Output of a DFT surrogate for possibly hypothetical materials (not simulated directly).

Crystal	Space group	Functional	Remark	Result
Sn4Ba3Sb4	Immm	ML-r²SCAN+rVV10	-	plasma energy ħω_p 3.31 eV
Ge0.90625Si0.09375/Ga0.25Al0.75As heterostructure on a (110) Ge substrate	-	ML-HSE06+SOC	this method failed a lab check	band offset VBM(Si0.09375Ge0.90625) − VBM(Al0.75Ga0.25As) 1.04 eV